Machine-learning estimates for materials that may not exist.

Formula  Symmetry  Functional  WF [eV]
(130) NbMn2C2 surface  Cmcm, #63  ML-r2SCAN  4.04
(001) LaY4Se5 surface  C2/m, #12  ML-r2SCAN+rVV10  3.13
(111) Mo4GeB surface  P4/mcc, #124  ML-r2SCAN  4.23
(11-20) YRhGa3Sb surface  R3, #146  ML-r2SCAN  4.11